BiYB2O6 (#148), O_{i} center, under the most favorable growth conditions for the defect by ML-r2SCAN with HSE06 band edges (remark: further charges may be stable) -> E_form (EF at midgap) 0.34 eV
ordered Mg0.5Hg0.5Se (#156), N_{i} center, under the most favorable growth conditions for the defect by ML-r2SCAN+rVV10 with HSE06 band edges (remark: further charges may be stable) -> E_form (EF at midgap) 3.91 eV